Machine-learning estimates, not calculations

## monoclinic HfO2, Zr_Hf-H_i pair
estimated HSE results
binding energy (positive if they attract) (Fermi level at the host's own trapped hole's level): 0.01 eV

## 4H-SiC, Sb_Si-Cr_i pair
ML-predicted HSE results
binding energy (positive if they attract) (Sb_Si(+1) + Cr_i(+2) → Sb_Si–Cr_i(+3)): -1.02 eV